Ca$_{2}$Al$_{13}$V$_{3}$Cr$_{3}$Ni$_{4}$ [P$\bar{3}$1c] | ML-r2SCAN meta-GGA | daylight transmittance of a 10 nm film 23 %
Fe$_{3}$GaCl [C2/m] | ML-r2SCAN meta-GGA | Pugh ratio (K/G) 2.0
Cs$_{2}$PtAs$_{2}$S$_{6}$ [P$\bar{3}$] | ML-r2SCAN+rVV10 | net magnetization 0.00 μB/atom
Rb2UH5 [Pnma] | ML-r2SCAN+U shifted to the HSE06 gap | 589 nm absorption coefficient due to k-conserving transitions 1 per μm